ML-r2SCAN+U shifted to the HSE06 gap gives Na2CrO3 (C2/c) a refractive index at a wavelength of 589 nm of 1.97. ML-r2SCAN meta-GGA predicts that Hf₂Pd₅Rh (Pbam, no. 55) has an ε2 at 0.75 eV excluding the intraband (Drude) term of 8.4. ML-r2SCAN+rVV10 gives Nb₅Te₂ (I4/mmm, no. 139) a √⟨v_F²⟩ of 3.72 ×10⁵ m/s. ML-r2SCAN meta-GGA gives Ir₆Na₅Sr (Cmmm, no. 65) a best-axis ρλ of 10.4 ×10⁻¹⁶ Ω m². ML-r2SCAN+rVV10 predicts that Ti₆O(101̄0) [P3̄1c] on top of ZrIr₃(100) [Pm3̄m] has a CPD of -1.79 eV. ML-r2SCAN+rVV10 predicts that Al₇In₂P₉Zn₂ (Imm2, no. 44) has a magnetization M of 0.000 μB/atom. ML-r2SCAN meta-GGA predicts that Ba3Zn3(TeO6)(AsO4)2 (P321) has a largest ωLO among the polar modes of 885 1/cm. ML-r2SCAN meta-GGA predicts that Fe3Pt4Al (Pmmm) has a C11 of 310 GPa. ML-r2SCAN shifted to the HSE06 gap predicts that Cs₂La₂O₁₀Ti₃ (I4/mmm, no. 139) has a refractive index at 589 nm (E ⊥ c) of 2.14. ML-r2SCAN meta-GGA gives Sr2Ca3Al2Cu2Au (C2/m) a calculated density of 3.99 g cm⁻³. ML-r2SCAN meta-GGA predicts that Mg21CoGe3Os3 (R-3m) has a C44 of 35.3 GPa. ML-r2SCAN meta-GGA gives B₈ScY₆ (Fm3̄m, no. 225) a C44 of 71.1 GPa.